Surrogate-model predictions

hexagonal Sr (0001)/trigonal Sm$_2$O$_2$S (0001) interface by ML-predicted r2SCAN+rVV10 (remark: this method failed a lab check: work of separation) → separation work 1.17 J/m2
R-3m RbErO2(0001) on C2/m ZnV2O6(10-1) by ML-predicted r2SCAN+rVV10 → separation work 0.47 J/m2